# ML estimates (not first-principles results)

ML-r²SCAN+U run on Ga2LuCrO6 (R3) finished: ⟨ω_ph⟩ = 370 1/cm
ML-r2SCAN run on YV2 (Fd-3m) finished: ⟨ω_ph⟩ = 151 1/cm
ML-r²SCAN+U run on Ba2Ga2Mn4O11 (Cmmm) finished: ⟨ω_ph⟩ = 338 1/cm
ML-r²SCAN+rVV10 run on NaYSe2 (R-3m) finished: ⟨ω_ph⟩ = 139 1/cm
ML-r2SCAN run on LiLa(CO3)2 (Pmc21) finished: ⟨ω_ph⟩ = 557 1/cm
ML-r²SCAN+U run on Sr4ZnO6 (R-3c) finished: ⟨ω_ph⟩ = 246 1/cm
ML-r2SCAN run on KMg4Ga6As3P6 (P-1) finished: ⟨ω_ph⟩ = 209 1/cm
ML-r2SCAN run on SrCaCdP2 (Cmc21) finished: ⟨ω_ph⟩ = 169 1/cm
ML-r2SCAN run on Rh6Si2B (P-62m) finished: ⟨ω_ph⟩ = 233 1/cm
ML-r2SCAN run on KH2AsO2 (C2/c) finished: ⟨ω_ph⟩ = 645 1/cm
ML-r²SCAN+U run on EuFeSO6 (P-31c) finished: ⟨ω_ph⟩ = 426 1/cm
ML-r²SCAN+U run on Sr4Fe4O11 (Pnnm) finished: ⟨ω_ph⟩ = 299 1/cm
ML-r2SCAN run on Al2V4O13 (P-1) finished: ⟨ω_ph⟩ = 440 1/cm
ML-r²SCAN+rVV10 run on SbAsSe5 (Pca21) finished: ⟨ω_ph⟩ = 134 1/cm
ML-r²SCAN+U run on K2CrCu2F8 (P21/c) finished: ⟨ω_ph⟩ = 239 1/cm
ML-r²SCAN+rVV10 run on Sr3SbN (P63/mmc) finished: ⟨ω_ph⟩ = 165 1/cm
ML-r2SCAN run on As3PN4 (P63mc) finished: ⟨ω_ph⟩ = 435 1/cm
ML-r²SCAN+U run on LiCoVO4 (P21/c) finished: ⟨ω_ph⟩ = 388 1/cm
ML-r²SCAN+U run on Rb2NiF4 (I4/mmm) finished: ⟨ω_ph⟩ = 203 1/cm
ML-r²SCAN+rVV10 run on Sr5Y2In2Ga6Br36 (I41/a) finished: ⟨ω_ph⟩ = 111 1/cm
ML-r2SCAN run on SrAu2(SO4)4 (C2/m) finished: ⟨ω_ph⟩ = 500 1/cm
ML-r2SCAN run on Ca2Cd3Ga20O35 (P-1) finished: ⟨ω_ph⟩ = 369 1/cm
ML-r²SCAN+rVV10 run on InSiSe3 (P-31m) finished: ⟨ω_ph⟩ = 181 1/cm
ML-r²SCAN+rVV10 run on InNO (R-3m) finished: ⟨ω_ph⟩ = 383 1/cm